A fitted model's guesses for real and hypothetical materials (not first-principles results).

At the ML-r2SCAN+rVV10 level, non-crystalline La₀.₇₇Si₀.₂₃O₀.₇₉N₀.₅₅ (remark: a learned potential made the glass) shows a density of 5.78 g/cc.